Estimates, from a fitted model

For each compound: ML-estimated θ_D [K]; ML-estimated enthalpy of formation [eV/at.]; ML-estimated volume per atom [Å³]; ML-estimated bulk modulus K [GPa]; ML-estimated total thermal conductivity [W m⁻¹ K⁻¹]
AlMnBi3: 130 -0.06 27.8 37.6 4.32
CaRu2: 290 -0.05 17.86 146 17.6
OsOZr: 380 -1.68 13.27 261 13.1
PrCSb: 250 -0.52 22.7 78 8.3
tetragonal HfFe2Ge2 (I4/mmm, No. 139): 340 -0.41 14.52 160 4.39
EuSmLiS3: 290 -2.21 22.6 52 1.71
In0.2Cu0.18Sn0.2Au0.42: 160 -0.14 19.28 87 35.5
TiTa2C3: 670 -0.87 10.73 312 43.5
cubic Cd0.54Ag3.46 (Fm-3m, No. 225): 210 -0.02 17.39 96 259
DyMn2Ge2: 330 -0.55 17.40 96 4.53
MgPdWS6: 250 -0.71 19.83 41.4 10.2
Nb8Pt: 310 -0.21 17.59 207 21.1
LiBi3PbS6: 200 -0.51 24.4 44.3 0.68
Na2Se0.2S0.8: 340 -1.25 23.7 29.7 4.29
Li4H5Ni: 640 -0.34 8.33 35.4 26.0
Ho4CdCo: 210 -0.28 25.2 61 0.84
rhombohedral Ca2Ni0.9GePd2.1 (R-3m, No. 166): 280 -0.68 18.29 92 41.7
CsCuS: 150 -0.90 31.9 17.0 1.14
orthorhombic CaPt3Si2 (Imma, No. 74): 310 -0.91 16.49 167 17.4
Na2CeP2: 310 -1.01 24.0 43.3 3.06
HoSnAu2: 160 -0.72 20.7 104 24.3
ONH9C2: 330 -0.37 7.85 12.2 2.63
OsPRh: 310 -0.45 13.34 253 10.8
Ta1.36Fe0.64P: 370 -0.76 13.87 230 7.9